Surrogate-model predictions for materials that may not exist (not first-principles results).

[ML-r2SCAN+rVV10 shifted to the HSE06 gap] Mg10H9BrN4OSe (P-1, #2): photon energy at which the direct absorption coefficient reaches 1 μm⁻¹ = 4.1 eV
[ML-r2SCAN+rVV10 shifted to the HSE06 gap] ordered Hf0.5Zr0.5Br4 (P2, #3): photon energy at which the direct absorption coefficient reaches 1 μm⁻¹ = 3.8 eV
[ML-r2SCAN+rVV10 shifted to the HSE06 gap] C14H18NiO12S2 (P-1, #2): photon energy at which the direct absorption coefficient reaches 1 μm⁻¹ = 3.9 eV
[ML-r2SCAN+rVV10 shifted to the HSE06 gap] Rb2Pb2O3 (I213, #199): photon energy at which the direct absorption coefficient reaches 1 μm⁻¹ = 2.4 eV
[ML-r2SCAN shifted to the HSE06 gap] K3NaNp2O9 (P-3m1, #164): photon energy at which the direct absorption coefficient reaches 1 μm⁻¹ = 3.2 eV
[ML-r2SCAN shifted to the HSE06 gap with spin–orbit coupling] GeBFeS4 (P21): photon energy at which the direct absorption coefficient reaches 1 μm⁻¹ = 1.7 eV
[ML-r2SCAN shifted to the HSE06 gap] RaTeO3 (P21, #4): photon energy at which the direct absorption coefficient reaches 1 μm⁻¹ = 4.7 eV
[ML-r2SCAN shifted to the HSE06 gap] Cs2HHfOF5 (I4mm, #107): photon energy at which the direct absorption coefficient reaches 1 μm⁻¹ = 7.8 eV